Surrogate-model predictions

| Compound | Theory | Remark | Result |
|---|---|---|---|
| Fm-3m Rh(100) on R-3m RbNdO2(10-14) | ML-r2SCAN+rVV10 | this method failed a lab check: work of separation | work per unit area to separate the interface into two free surfaces 1.33 J/m2 |
| Pt(111) on TiAl-ended Ti3AlN(001) (antiperovskite structure) | ML-r2SCAN+rVV10 | this method has passed no lab check, and failed one on pairs that react | reversible work per unit area to separate the interface into two free surfaces 4.99 J/m2 |
| Pcca BiGaO₃(001)/Cmce Bi₂TeO₆(010) | ML-r2SCAN+rVV10 | - | work per unit area to separate the interface into two free surfaces 1.58 J/m2 |
| Pnnm Pd₂B(110)/P4̄2₁m BaS₃(101) | ML-r2SCAN+rVV10 | this method failed a lab check: work of separation | work per unit area to separate the interface into two free surfaces 1.06 J/m2 |
| P3221 SiO2(10-10) on Pnma SrCaSi(001) | ML-r2SCAN+rVV10 | - | work per unit area to separate the interface into two free surfaces 2.51 J/m2 |
| P4/nmm LaCuOS(102)/Pm3̄m KZnF₃(110) | ML-r2SCAN+rVV10 | - | work per unit area to separate the interface into two free surfaces 0.9 J/m2 |
| P4/nmm LaCuOS(101)/6H SiC(101̄0) | ML-r2SCAN+rVV10 | - | work per unit area to separate the interface into two free surfaces 1.75 J/m2 |
| I4̄3d Y₂C₃(110)/I4̄2d ZnSnAs₂(110) | ML-r2SCAN+rVV10 | this method failed a lab check: work of separation | work per unit area to separate the interface into two free surfaces 2.09 J/m2 |